Surrogate-model predictions

crystal  space group  system  method  remark  result
InGaZnO4  P2/m  Zr on Ga's site next to a vacancy of Ga, an ordered alloy  ML-HSE06  shallow levels aren't counted  transition level ε(+1/−1) measured from the VBM 1.3 eV
diamond cubic Si  -  defect pair of a substitutional selenium impurity and vanadium in an interstitial position  ML-estimated HSE06  -  association energy (positive = bound) for neutral defects 1.23 eV